| crystal | space group | case | functional | remark | result |
|---|---|---|---|---|---|
| TiLu2O5 | P21/c, no. 14 | - | ML-HSE06 hybrid DFT | - | estimated band gap 5.3 eV |
| Ta4Ni4B3 | P-6m2 | (0001) surface | ML-r2SCAN meta-GGA | - | surface energy 2.5 J/m² |
| Fe2Zn7Sc43Si14B2 | R-3m, no. 166 | - | ML-r2SCAN meta-GGA | - | plasma frequency 1.2 eV |
| glassy Nb2O5–HfO2–ZrO2 (23.5 mol% Nb2O5, 42 mol% HfO2, 34.6 mol% ZrO2) | - | - | ML-r2SCAN+rVV10 | a learned potential made the glass | Young's modulus 114 GPa |